Estimated by a model fitted to DFT

3C-silicon carbide, Au_C–v_C complex
functional: ML-predicted HSE06
binding energy for (Au_C–v_C)[1−] from Au_C[1−] + v_C[0] (> 0 is attractive): 3.48 eV

monoclinic HfO2 (P21/c), C on O's site next to W on Hf's site
functional: ML-predicted HSE06
binding energy for n-type limit, E_F = E_c (> 0 is attractive): -0.35 eV

wurtzite aluminum nitride, v_N–C_i complex
functional: estimated HSE06
binding energy for (v_N–C_i)[2−] from v_N[0] + C_i[2−] (> 0 is attractive): 2.7 eV

cubic indium(III) phosphide (No. 216), K_In–Y_In complex
functional: estimated HSE06
binding energy for E_F = E_v + E_g/2 (> 0 is attractive): -0.05 eV

α-quartz silicon dioxide (No. 154), P_O–S_O complex
functional: surrogate HSE06
binding energy for (P_O–S_O)[2+] from P_O[1+] + S_O[1+] (> 0 is attractive): 1.25 eV

beta-gallium(III) oxide (No. 12), Zr_Ga–Co_i complex
functional: ML-predicted HSE06
binding energy for (Zr_Ga–Co_i)[3+] from Zr_Ga[1+] + Co_i[2+] (> 0 is attractive): -0.91 eV

cubic indium(III) oxide, As_In–Sc_In complex
functional: ML-estimated HSE06
binding energy for (As_In–Sc_In)[2+] from As_In[2+] + Sc_In[0] (> 0 is attractive): 0.21 eV

ceria (CeO2) (Fm-3m), As on Ce's site next to Sc on Ce's site
functional: ML-predicted HSE06
binding energy for E_F = E_v + E_g/2 (> 0 is attractive): 0.51 eV